Within ML-r²SCAN, orthorhombic MoCrAl$_{4}$(011) in F222 is found to have a r²SCAN ΔE$_{ads}$(S) of -2.21 eV.

Within an ML model of the study of adsorption in HSE06 (starting from r2SCAN's structures), tetragonal AgInSe$_{2}$(116) in I$\bar{4}$2d is found to have an adsorption energy E$_{ads}$ of H at the HSE06 level of 0.59 eV.

Within ML-r²SCAN, tetragonal MnSbO(113) in P4/nmm is found to have a *CO adsorption energy ΔE from r2SCAN of -0.49 eV.

The (100) surface of MgSc2Se4 in Fd-3m was studied in an ML model of the study of adsorption in HSE06 (starting from r2SCAN+rVV10's structures), where its adsorption energy E$_{ads}$ of O at the HSE06 level equals 1.15 eV.

rhombohedral Y$_{2}$CoIr$_{4}$Al(11$\bar{2}$0) in R$\bar{3}$m was studied in ML-r²SCAN, where its *COOH adsorption energy ΔE from r2SCAN equals -2.44 eV.

Within ML-RPBE, orthorhombic Ba$_{3}$Br$_{2}$Cl$_{4}$(011) in C222$_{1}$ is found to have a ΔE_O (RPBE) of 2.19 eV.

orthorhombic GaAl$_{12}$(1131) in Cmmm was studied in ML-RPBE, where its ΔE_N (RPBE) equals -1.04 eV.

tetragonal Hf$_{2}$Ni$_{2}$Pd(301) in P4/mbm was studied in an ML model of the study of adsorption in HSE06+D4 (starting from r2SCAN's structures), where its E$_{ads}$(H) from HSE06+D4 equals -1.06 eV.

Within an ML model of the study of adsorption in HSE06+D4 (starting from r2SCAN's structures), monoclinic Li$_{4}$MnTaO$_{6}$(201) in C2 is found to have an E$_{ads}$(H) from HSE06+D4 of -0.41 eV.

monoclinic Bi$_{2}$CuCoO$_{6}$(001) in P2$_{1}$/m was studied in ML-RPBE, where its RPBE adsorption energy of OH equals 1.27 eV.

The (131) surface of Co2AlPb3 in Cmmm was studied in an ML model of the study of adsorption in HSE06 (starting from r2SCAN's structures), where its adsorption energy E$_{ads}$ of H at the HSE06 level equals -0.44 eV.

tetragonal Na$_{2}$AgGa$_{2}$(101) in I4$_{1}$/amd was studied in ML-RPBE, where its ΔE_N (RPBE) equals 0.50 eV.

Within an ML model of the study of adsorption in HSE06 (starting from r2SCAN+rVV10's structures), the (105) surface of Sc2FeCo2 in Immm is found to have a HSE06 adsorption energy of CO of -2.41 eV.

Within an ML model of the study of adsorption in HSE06+D4 (starting from r2SCAN's structures), monoclinic CeHf$_{2}$O$_{6}$(20$\bar{1}$) in C2/m is found to have an E$_{ads}$(H) from HSE06+D4 of -1.18 eV.

orthorhombic Ti$_{2}$As$_{3}$(111) in Cmce was studied in ML-RPBE, where its ΔE_C (RPBE) equals 3.10 eV.

tetragonal La$_{8}$CuMn$_{7}$O$_{24}$(001) in P4/mmm was studied in ML-RPBE, where its ΔE_H (RPBE) equals -0.65 eV.